# Properties predicted by machine learning for known or invented materials (not calculations)

With an ML model of a dielectric-dependent hybrid + spin-orbit coupling, we obtain for Sr0.5Pb0.5SnO3/NaSbO3 on PbSnO3(001) (remark: this method failed a lab check) a conduction-band edge of NaSbO3 above that of Sr0.5Pb0.5SnO3 of -1.65 eV.
Calculations on NaTa0.25Nb0.75O3/SrTiO3 on La0.5Y0.5ScO3(001) with an ML model of a dielectric-dependent hybrid + spin-orbit coupling (remark: this method failed a lab check) yield a conduction-band edge of SrTiO3 above that of NaTa0.25Nb0.75O3 of 0.31 eV.
Calculations on the NaSbO3–KTaO3 heterointerface on a (001) Ba0.5Pb0.5SnO3 substrate with an ML model of a dielectric-dependent hybrid + spin-orbit coupling (remark: this method failed a lab check) yield a conduction-band edge of KTaO3 above that of NaSbO3 of 1.38 eV.
Calculations on the β-Al0.5In0.5GaO3–β-AlIn0.25Ga0.75O3 heterointerface on a (001) β-Ga2O3 substrate with an ML model of a dielectric-dependent hybrid + spin-orbit coupling (remark: this method failed a lab check) yield a conduction-band edge of β-AlIn0.25Ga0.75O3 above that of β-Al0.5In0.5GaO3 of 0.58 eV.
Calculations on KNbO3/BiScO3 on BaSnO3(001) with an ML model of a dielectric-dependent hybrid + spin-orbit coupling (remark: this method failed a lab check) yield a conduction-band edge of BiScO3 above that of KNbO3 of 1.06 eV.
With an ML model of a dielectric-dependent hybrid + spin-orbit coupling, we obtain for the β-AlIn0.25Ga0.75O3–β-Al1.5Ga0.5O3 heterointerface on a (001) β-Ga2O3 substrate (remark: this method failed a lab check) a conduction-band edge of β-Al1.5Ga0.5O3 above that of β-AlIn0.25Ga0.75O3 of 0.72 eV.
Calculations on β-AlGaO3/β-Al0.5In0.5GaO3 on β-In0.5Ga1.5O3(001) with an ML model of a dielectric-dependent hybrid + spin-orbit coupling (remark: this method failed a lab check) yield a conduction-band edge of β-Al0.5In0.5GaO3 above that of β-AlGaO3 of -0.69 eV.
With an ML model of a dielectric-dependent hybrid + spin-orbit coupling, we obtain for BaSnO3/SrZr0.25Hf0.75O3 on LaSc0.75In0.25O3(001) (remark: this method failed a lab check) a conduction-band edge of SrZr0.25Hf0.75O3 above that of BaSnO3 of 3.01 eV.